Q: What does ML-r2SCAN give for monoclinic TbRh2Sb2 (space group C2/m)?
A: The interband contribution to ε_2 at 3 eV is 11.3.

Q: What does ML-r2SCAN give for tetragonal Sc2IrZn (space group P4/mmm)?
A: The interband contribution to ε_2 at 3 eV is 9.6.

Q: What does ML-r2SCAN give for orthorhombic Sc6Pd5Au (space group Immm)?
A: The interband contribution to ε_2 at 3 eV is 4.49.

Task: estimate the ML-r2SCAN result for hexagonal Mg5La (space group P-62m).
Answer: interband contribution to ε_2 at 3 eV 7.24

Task: estimate the ML-r2SCAN+rVV10 result for tetragonal Ba2Al4PdBi3 (space group P-4m2).
Answer: interband contribution to ε_2 at 3 eV 15.3

Task: estimate the ML-r2SCAN result for Hf2VRh (space group P4/mmm).
Answer: interband contribution to ε_2 at 3 eV 13.0

Task: estimate the ML-r2SCAN result for orthorhombic Sr2Cu3Al5 (space group Ibam).
Answer: interband contribution to ε_2 at 3 eV 9.8

Task: estimate the ML-r2SCAN result for cubic ZrCoZnAl (space group F-43m).
Answer: interband contribution to ε_2 at 3 eV 17.9